{"formula": "W2B on ZnO(000-1)", "xc": "ML-r2SCAN with HSE06 band edges", "remark": "this method failed a lab check", "Schottky barrier Φ_n [eV]": -0.04}
{"formula": "SiGe(110) covered by HfNi2Ga", "xc": "ML-r2SCAN with HSE06 band edges", "remark": "this method failed a lab check", "Schottky barrier Φ_n [eV]": 0.60}
{"formula": "CaMg2 on 4H-SiC(0001)", "xc": "ML-r2SCAN with HSE06 band edges", "remark": "this method failed a lab check", "Schottky barrier Φ_n [eV]": 1.21}
{"formula": "CdSe(0001) covered by SrVO3", "xc": "ML-r2SCAN with HSE06 band edges", "remark": "this method failed a lab check", "Schottky barrier Φ_n [eV]": -0.28}
{"formula": "La2Ni3 on c-BN(110)", "xc": "ML-r2SCAN with HSE06 band edges", "remark": "this method failed a lab check", "Schottky barrier Φ_n [eV]": 2.29}
{"formula": "4H-SiC(0001) covered by PdSb", "xc": "ML-r2SCAN with HSE06 band edges", "remark": "this method failed a lab check", "Schottky barrier Φ_n [eV]": 1.44}
{"formula": "AlGaAs2(001) covered by HfGe", "xc": "ML-r2SCAN with HSE06 band edges", "remark": "this method failed a lab check", "Schottky barrier Φ_n [eV]": 0.84}
{"formula": "InAs(001) covered by CuAl", "xc": "ML-r2SCAN with HSE06 band edges", "remark": "this method failed a lab check", "Schottky barrier Φ_n [eV]": -0.48}
{"formula": "InP(001) covered by Zr3Ir", "xc": "ML-r2SCAN with HSE06 band edges", "remark": "this method failed a lab check", "Schottky barrier Φ_n [eV]": 0.25}
{"formula": "ZnO(000-1) covered by TiRe", "xc": "ML-r2SCAN with HSE06 band edges", "remark": "this method failed a lab check", "Schottky barrier Φ_n [eV]": 0.09}
{"formula": "InAlP2(001) covered by VSn2", "xc": "ML-r2SCAN with HSE06 band edges", "remark": "this method failed a lab check", "Schottky barrier Φ_n [eV]": 1.21}
{"formula": "AlSb(110) covered by CuS2", "xc": "ML-r2SCAN with HSE06 band edges", "remark": "this method failed a lab check", "Schottky barrier Φ_n [eV]": 0.96}
{"formula": "AlN(0001) covered by Hf3Si2", "xc": "ML-r2SCAN with HSE06 band edges", "remark": "this method failed a lab check", "Schottky barrier Φ_n [eV]": 2.11}
{"formula": "InAlAs2(001) covered by TaCr2", "xc": "ML-r2SCAN with HSE06 band edges", "remark": "this method failed a lab check", "Schottky barrier Φ_n [eV]": 0.63}
{"formula": "F-terminated diamond(111) covered by TiPt8", "xc": "ML-r2SCAN with HSE06 band edges", "remark": "this method failed a lab check", "Schottky barrier Φ_n [eV]": 1.12}
{"formula": "In2AsP(110) covered by ZrIr3", "xc": "ML-r2SCAN with HSE06 band edges", "remark": "this method failed a lab check", "Schottky barrier Φ_n [eV]": -0.07}
{"formula": "InAlAs2(110) covered by VGe2", "xc": "ML-r2SCAN with HSE06 band edges", "remark": "this method failed a lab check", "Schottky barrier Φ_n [eV]": 0.53}
{"formula": "c-BN(110) covered by Ni2In", "xc": "ML-r2SCAN with HSE06 band edges", "remark": "this method failed a lab check", "Schottky barrier Φ_n [eV]": 2.67}
{"formula": "AlN(0001) covered by LaTe", "xc": "ML-r2SCAN with HSE06 band edges", "remark": "this method failed a lab check", "Schottky barrier Φ_n [eV]": 0.90}
{"formula": "OsO2 on ZnO(0001)", "xc": "ML-r2SCAN with HSE06 band edges", "remark": "this method failed a lab check", "Schottky barrier Φ_n [eV]": 0.98}
{"formula": "Sc3In on AlAs(001)", "xc": "ML-r2SCAN with HSE06 band edges", "remark": "this method failed a lab check", "Schottky barrier Φ_n [eV]": 0.45}
{"formula": "Si(111) covered by ScGa", "xc": "ML-r2SCAN with HSE06 band edges", "remark": "this method failed a lab check", "Schottky barrier Φ_n [eV]": 0.26}
{"formula": "β-Ga2O3(100) covered by ScNi", "xc": "ML-r2SCAN with HSE06 band edges", "remark": "this method failed a lab check", "Schottky barrier Φ_n [eV]": -0.02}
{"formula": "In2AsP(001) covered by Hf3Si2", "xc": "ML-r2SCAN with HSE06 band edges", "remark": "this method failed a lab check", "Schottky barrier Φ_n [eV]": 0.00}